Machine-learning estimates, not calculations

Formula	Method	Remark	Result
Cu(001) in contact with VSi₂(112̄1)	surrogate r2SCAN+rVV10	this method has passed no lab check, and failed one on pairs that react	interfacial cleavage energy 3.09 J m⁻²
hexagonal BaAg₅(101̄0) with a bcc Nb(110) overlayer	surrogate r2SCAN+rVV10	-	work of separation (WoS) 2.51 J m⁻²
TiAl(101) in contact with ReB₂(112̄0)	surrogate r2SCAN+rVV10	this method has passed no lab check, and failed one on pairs that react	interfacial cleavage energy 4.85 J m⁻²
orthorhombic YSi(010) with a NaCl-type HoS(100) overlayer	surrogate r2SCAN+rVV10	-	work of separation (WoS) 1.19 J m⁻²
Pm-3m TmIn3(100) on Fm-3m Ni(111)	surrogate r2SCAN+rVV10	-	work of separation (WoS) 3.06 J m⁻²
anti-Ruddlesden-Popper Ca₄P₂O(110) with an orthorhombic BaZnF₄(010) overlayer	surrogate r2SCAN+rVV10	-	work of separation (WoS) 0.66 J m⁻²
F-43m InP(100) on Pnma Sb2Se3(100)	surrogate r2SCAN+rVV10	-	work of separation (WoS) 0.43 J m⁻²
orthorhombic ScAlO₃(100) with a tetragonal NbP(001) overlayer	surrogate r2SCAN+rVV10	this method failed a lab check: work of separation	work of separation (WoS) 1.92 J m⁻²